Surrogate-model predictions

monoclinic HfO2, Fe_Hf-V_O complex
functional: surrogate HSE06
charge-conserving binding energy for Fe_Hf(-2) + v_O(0) → Fe_Hf–v_O(-2): 0.61 eV

SiC (P63mc), substitutional Sn on the Si sublattice diffusing with a Si vacancy, q = -1, 4H
functional: ML-estimated r2SCAN
migration barrier: 3.79 eV